Estimated by a model fitted to DFT

surrogate r2SCAN+rVV10 gives P63/mmc Hf (0001) on P63/mmc Sc2O2S (0001) (remark: this method failed a lab check: work of separation) a W_sep of 1.83 J m⁻².
surrogate r2SCAN+rVV10 predicts that Pnma PdGe (101) on F-43m ScAuSn (110) (remark: this method failed a lab check: work of separation) has a W_sep of 2.22 J m⁻².
surrogate r2SCAN+rVV10 gives Pm-3m HoRh (111) on Fm-3m NaBr (100) (remark: this method failed a lab check: work of separation) a W_sep of 0.66 J m⁻².
surrogate r2SCAN+rVV10 gives R-3m B13C2 (0001) on Pnnm OsP2 (010) (remark: this method failed a lab check: work of separation) a W_sep of 4.46 J m⁻².